Au2Hf2O5 (P21/c) / ML-r2SCAN, quasi-harmonic to first order / mean linear thermal expansion at 300 K by r2SCAN 5.3 10⁻⁶/K
PdNbO4 (I41md) / ML-r2SCAN meta-GGA / mean linear thermal expansion at 300 K 4.6 ppm/K
MnCoPd2 (Immm) / ML-r2SCAN, quasi-harmonic to first order / mean linear thermal expansion at 300 K by r2SCAN 13.3 10⁻⁶/K
Pa3 Pd1 Sc1 (Cmcm, #63) / ML-r2SCAN, quasi-harmonic to first order / mean linear thermal expansion at 300 K by r2SCAN 9.2 10⁻⁶/K
Ni5 Ti6 (I4mm, #107) / ML-r2SCAN, quasi-harmonic to first order / mean linear thermal expansion at 300 K by r2SCAN 10.0 10⁻⁶/K
Lu3Ga5O12 (Ia-3d) / ML-r2SCAN meta-GGA / mean linear thermal expansion at 300 K 7.4 ppm/K
Ag1 Au8 Ga2 (C2/m, #12) / ML-r2SCAN, quasi-harmonic to first order / mean linear thermal expansion at 300 K by r2SCAN 19.4 10⁻⁶/K
K2LaSiF9 (Immm) / ML-r2SCAN meta-GGA / mean linear thermal expansion at 300 K 22.4 ppm/K
B2 Ni8 Y1 Zr1 (P6/mmm, #191) / ML-r2SCAN, quasi-harmonic to first order / mean linear thermal expansion at 300 K by r2SCAN 9.8 10⁻⁶/K
Ir3 Si7 Y1 (P4/mmm, #123) / ML-r2SCAN, quasi-harmonic to first order / mean linear thermal expansion at 300 K by r2SCAN 7.1 10⁻⁶/K
Co1 Ga1 La3 S7 (P63, #173) / ML-r2SCAN+rVV10, quasi-harmonic to first order / mean linear thermal expansion at 300 K by r2SCAN 10.7 10⁻⁶/K
Lu2 O5 Ti1 (Pnma, #62) / ML-r2SCAN meta-GGA / mean linear thermal expansion at 300 K 6.5 ppm/K
C1 Fe3 N3 Zr4 (Immm, #71) / ML-r2SCAN meta-GGA / mean linear thermal expansion at 300 K 6.7 ppm/K
Mg2AlCu3AsAu3 (P-31c) / ML-r2SCAN meta-GGA / mean linear thermal expansion at 300 K 19.4 ppm/K
La2 O5 Pd2 (P42/m, #84) / ML-r2SCAN meta-GGA / mean linear thermal expansion at 300 K 8.4 ppm/K
Cd3 Cu1 Ga1 In3 (Fddd, #70) / ML-r2SCAN, quasi-harmonic to first order / mean linear thermal expansion at 300 K by r2SCAN 22.8 10⁻⁶/K
Fe6 Mo1 O12 (R-3, #148) / ML-r2SCAN+rVV10, quasi-harmonic to first order / mean linear thermal expansion at 300 K by r2SCAN 9.2 10⁻⁶/K
Al2 Au1 Cu1 S4 (I-4, #82) / ML-r2SCAN+rVV10 / mean linear thermal expansion at 300 K 7.7 ppm/K
Ge1 Sc1 Zn6 (P-6m2, #187) / ML-r2SCAN, quasi-harmonic to first order / mean linear thermal expansion at 300 K by r2SCAN 21.4 10⁻⁶/K
B1 H1 Mg1 O3 (P1, #1) / ML-r2SCAN, quasi-harmonic to first order / mean linear thermal expansion at 300 K by r2SCAN 7.4 10⁻⁶/K
Be1 La2 O12 Sb4 (R-3c, #167) / ML-r2SCAN, quasi-harmonic to first order / mean linear thermal expansion at 300 K by r2SCAN 5.1 10⁻⁶/K
Hf12Al13Mo4C2N5 (C2/m) / ML-r2SCAN meta-GGA / mean linear thermal expansion at 300 K 7.3 ppm/K
C1 Sb1 Ti3 (Pm-3m, #221) / ML-r2SCAN meta-GGA / mean linear thermal expansion at 300 K 7.9 ppm/K
Co2 Sb1 Zn1 (Fm-3m, #225) / ML-r2SCAN, quasi-harmonic to first order / mean linear thermal expansion at 300 K by r2SCAN 16.5 10⁻⁶/K